Rough figures, taken from calculations and perturbed at random

B1 MgO, V_Mg–Li_Mg complex / approximate HSE06 / (−1/−2) double acceptor level above the valence band 1.22 eV
HfO2 in Pca21, Si on Hf's site next to Sr on Hf's site / approximate HSE06 (remark: some electrons of Si_Hf–Sr_Hf(-4) may be the host's own) / (−2/−4) transition level above the valence band 5.32 eV
zinc blende GaSb in F-43m, cubic, V_Sb–Si_Sb complex / approximate HSE06 (remark: Si_Sb–v_Sb(-2) can rearrange into a lower defect; the host may rearrange around Si_Sb–v_Sb(-2); Si_Sb–v_Sb can rearrange into a lower defect) / (0/−2) transition level above the valence band 0.07 eV
α-Al2O3 in R-3c, N on O's site next to interstitial Cu / approximate HSE06 / (+1/0) donor level above the valence band 3.89 eV